Calculated results with some random noise added

According to approximate HSE06, Ca on Al's site next to Zn on Al's site in α-Al2O3 has a complex binding energy for total charge -2 of -0.33 eV.
According to approximate HSE06, a complex of a vacant silicon site and interstitial fluorine in 4H-SiC (remark: v_Si–F_i can rearrange into a lower defect; v_Si can rearrange into a lower defect) has a binding energy of the 0 complex of 4.44 eV.